{"formula": "AgBiCu₂F₈", "sg": "I422", "xc": "ML-r²SCAN and HSE06", "max. e31,f (clamped film) [C/m2]": 0.084}
{"formula": "POF₃", "sg": "P2₁2₁2₁", "xc": "ML-DFT (r2SCAN)", "max. e31,f (clamped film) [C/m2]": 0.093}
{"formula": "ordered Mg₀.₇₅Cd₀.₂₅Se₀.₁₂₅S₀.₈₇₅", "sg": "P4̄m2", "xc": "ML-DFT (r2SCAN)", "max. e31,f (clamped film) [C/m2]": 0.324}
{"formula": "LiF", "sg": "P6₃mc", "xc": "ML-DFT (r2SCAN)", "max. e31,f (clamped film) [C/m2]": 0.53}
{"formula": "Ca₂Nb₂Bi₂CO₁₂", "sg": "Cmc2₁", "xc": "ML-DFT (r2SCAN)", "max. e31,f (clamped film) [C/m2]": 0.85}
{"formula": "Li₂CoTiS₄", "sg": "Pc", "xc": "ML-r²SCAN and HSE06", "max. e31,f (clamped film) [C/m2]": 0.252}
{"formula": "melilite-type Eu₂MnSi₂O₇", "xc": "ML-PBEsol+U", "max. e31,f (clamped film) [C/m2]": 0.146}
{"formula": "Ca₂InRuO₆", "sg": "R3", "xc": "ML-r²SCAN+U and HSE06", "max. e31,f (clamped film) [C/m2]": 1.19}
{"formula": "LiYP₂O₇", "sg": "P2₁", "xc": "ML-DFT (r2SCAN)", "max. e31,f (clamped film) [C/m2]": 0.250}
{"formula": "Mg3BeO4", "sg": "Imm2", "xc": "ML-DFT (r2SCAN)", "max. e31,f (clamped film) [C/m2]": 1.09}
{"formula": "SrH₂As₂O₇", "sg": "R32", "xc": "ML-DFT (r2SCAN)", "max. e31,f (clamped film) [C/m2]": 0.210}
{"formula": "Rb₃DyZrAg₂Te₆", "sg": "P1", "xc": "ML-r²SCAN+rVV10 and r²SCAN", "max. e31,f (clamped film) [C/m2]": 0.167}